Formula; Symmetry; Case; Method; Remark; Result
NaSbO₃/KₓAg₁₋ₓTaO₃ (x = 0.5) heterojunction on a (001) SrTiO₃ substrate; -; -; an ML model of a dielectric-dependent hybrid + SOC; this method failed a lab check; conduction band lineup (K₀.₅Ag₀.₅TaO₃ measured from NaSbO₃) 1.18 eV
Zr₅Ga₄Co₂Au₃; R3, #146; -; ML-r2SCAN; -; E_form -0.56 eV per atom
amorphous SiO₂/HfO₂ with a mixed-oxide dipole layer (75% Sm, 25% Y); -; -; ML-r2SCAN; "a learned potential made the glass; this method failed a lab check; the HfO2 is largely crystalline"; Vt shift -0.477 V
high-pressure orthorhombic FeP₄; -; temperature: 300; ML-r2SCAN+rVV10; -; Tr(κL)/3 of the isotopically pure material at 300 K (BTE, r2SCAN functional) 39 W/(m·K)
Ba (110)–CaTiO₃ (001) interface; -; -; ML-r2SCAN+rVV10; this method failed a lab check; ideal work of separation (W_sep) 1.39 J/m2
Ni₃Sn₄ (001)/InPS₄ (100) interface; -; -; ML-r2SCAN+rVV10 with HSE06 band edges; this method failed a lab check; n-type Schottky barrier 1.80 eV
BaHfₓGe₁₋ₓO₃ (x = 0.5)/SrSnO₃ heterojunction on a (001) Sr₀.₅Ca₀.₅ZrO₃ substrate; -; -; an ML model of a dielectric-dependent hybrid + SOC; this method failed a lab check; conduction band lineup (SrSnO₃ measured from BaHf₀.₅Ge₀.₅O₃) -2.47 eV
Hf3Si2; P4/mbm; (211) surface; ML-r2SCAN; -; surface energy 2.17 J/m2